Machine-learning estimates, not calculations

compound  symmetry  system  method  remark  result
wurtzite gallium(III) nitride  -  complex of the vanadium interstitial and substitutional Ge on the Ga site  ML-predicted HSE  shallow levels aren't counted  double donor level (+1/+2) above E_v 2.36 eV
4H-silicon carbide  P6_3mc, No. 186  N-Al pair (N_i–Al_C)  estimated HSE  shallow levels aren't counted  triple donor level (+2/+3) above E_v 0.06 eV
α-quartz silicon dioxide  P3_221, No. 154  Sr-Li pair (SrSi–LiSi)  ML-estimated HSE  -  binding energy (energy released on pairing) for neutral defects 4.35 eV
diamond cubic Si  Fd-3m  interstitial Co next to interstitial Co  estimated HSE  shallow levels aren't counted  double donor level (+1/+2) above E_v 0.64 eV
gallium(III) arsenide (GaAs)  F-43m, No. 216  diffusion of As-site Si via As vacancies, zinc-blende, 2+ charge state  ML-r²SCAN  -  migration barrier 2.17 eV
cubic yttrium(III) oxide  Ia-3, No. 206  Sr-N pair (SrY–NO)  ML-HSE  -  binding energy (energy released on pairing) for (N_O-Sr_Y)^+4 formed from N_O^+4 + Sr_Y^0 1.19 eV
bixbyite indium sesquioxide  -  Sn-O pair (SnIn–OIn)  surrogate HSE  -  binding energy (energy released on pairing) for n-type limit, E_F = E_c 0.68 eV
hexagonal La2O3  P-3m1  C on O's site next to Lu on La's site  surrogate HSE  shallow levels aren't counted  acceptor level (−1/0) above E_v 3.26 eV
2H-tungsten diselenide  -  vacancy-Sn pair (VSe–SnW)  ML-HSE  -  binding energy (energy released on pairing) for (Sn_W-V_Se)^-1 formed from Sn_W^-1 + V_Se^0 0.73 eV
dicopper oxide (Cu2O)  Pn-3m, No. 224  interstitial Pt diffusion, cuprite, 1+ charge state  ML-predicted r²SCAN  -  migration barrier 0.77 eV
ZnTe  F-43m  In migration by the interstitial mechanism, zinc-blende, charge +1  surrogate r²SCAN  -  migration barrier 1.05 eV
titania (TiO2)  I4_1/amd, No. 141  interstitial Ta diffusion, anatase, 5+ charge state  ML-estimated r²SCAN  -  migration barrier 2.34 eV